amorphous In–Ge–Sn–W–O (17.5 at.% In, 9.8 at.% Ge, 4.2 at.% Sn, 3.5 at.% W and 64.9 at.% O) was studied in ML-r2SCAN meta-GGA (remark: a learned potential made the glass), where its static dielectric constant equals 13.5.